Approximate values: calculated results with some random noise added.

Method: approximate r2SCAN+rVV10 with HSE06 band edges; property: electron barrier from the lower sheet into the upper; structure: the 2D heterostructure LaOBr/LaOCl; value: -0.12 eV.
Evaluating the electron barrier from the lower sheet into the upper for ZrSeS on antimonene (remark: unreliable, as it has next to no gap) with approximate r2SCAN+rVV10 with HSE06 band edges gives about -1.38 eV.
In this work, the electron barrier from the lower sheet into the upper for PbI2 on ZrSe3 at the approximate r2SCAN+rVV10 with HSE06 band edges level is 0.4 eV.
Method: approximate r2SCAN+rVV10 with HSE06 band edges; property: electron barrier from the lower sheet into the upper; structure: the 2D heterostructure MgBr<sub>2</sub>/SnS<sub>2</sub>; value: about 2.81 eV.
When the 2D heterostructure Sb<sub>2</sub>Te<sub>2</sub>Se/ZrNBr is treated with approximate r2SCAN+rVV10 with HSE06 band edges, the electron barrier from the lower sheet into the upper is -0.2 eV.
With approximate r2SCAN+rVV10 with HSE06 band edges, the electron barrier from the lower sheet into the upper for the 2D heterostructure ZrSe<sub>2</sub>/PdSe<sub>2</sub> is about -1.49 eV.
In this work, the electron barrier from the lower sheet into the upper for WTeSe on MoS2 at the approximate r2SCAN+rVV10 with HSE06 band edges level is about 0.10 eV.
The approximate r2SCAN+rVV10 with HSE06 band edges result for the electron barrier from the lower sheet into the upper of the 2D heterostructure PtTeS/WSi<sub>2</sub>N<sub>4</sub> (remark: unreliable, as it has next to no gap) is -2.32 eV.
For the 2D heterostructure SnO/WSi<sub>2</sub>N<sub>4</sub>, the electron barrier from the lower sheet into the upper expected from approximate r2SCAN+rVV10 with HSE06 band edges is about 0.78 eV.
Approximate r2SCAN+rVV10 with HSE06 band edges puts the electron barrier from the lower sheet into the upper for the 2D heterostructure W<sub>0.75</sub>Mo<sub>0.25</sub>S<sub>2</sub>/SnS at -0.36 eV.
The predicted electron barrier from the lower sheet into the upper for GeH on In2Se3-tet, using approximate r2SCAN+rVV10 with HSE06 band edges, is about 0.3 eV.
With approximate r2SCAN+rVV10 with HSE06 band edges, the electron barrier from the lower sheet into the upper for the 2D heterostructure WSSe/GaTe is about 0.68 eV.
Approximate r2SCAN+rVV10 with HSE06 band edges | the 2D heterostructure AlOCl/InOBr | electron barrier from the lower sheet into the upper | 3.6 eV
For the 2D heterostructure ZrS<sub>3</sub>/SnS, approximate r2SCAN+rVV10 with HSE06 band edges gives the electron barrier from the lower sheet into the upper as -1.59 eV.
Property: electron barrier from the lower sheet into the upper; system: the 2D heterostructure PtTeSe/PtSe<sub>2</sub>; approximate r2SCAN+rVV10 with HSE06 band edges value: about -0.4 eV.
The electron barrier from the lower sheet into the upper for the 2D heterostructure PdS<sub>2</sub>/ZrSeS, according to approximate r2SCAN+rVV10 with HSE06 band edges, is about 1.0 eV.
If you need the electron barrier from the lower sheet into the upper for the 2D heterostructure W<sub>0.5</sub>Mo<sub>0.5</sub>Te<sub>2</sub>/PtTeS (remark: unreliable, as it has next to no gap), approximate r2SCAN+rVV10 with HSE06 band edges gives about 1.4 eV.
